Surrogate-model predictions for known or invented materials (not first-principles results)

compound  space group  functional  result
trigonal Fe₆CSb₂  No. 164  ML-DFT (r2SCAN)  spontaneous magnetization 0.002 T
Sc2ZrO5  Cmc21  ML-DFT (r2SCAN)  phonon free energy at 100 K 68.0 meV atom⁻¹
Hg5CuS  P4/mmm  ML-DFT (r2SCAN)  stiffness coefficient c12 43 GPa
orthorhombic BaSrIn₄Cu₂O₁₀  No. 26  ML-DFT (r2SCAN)  electron effective mass for density of states calculations 1.22 m₀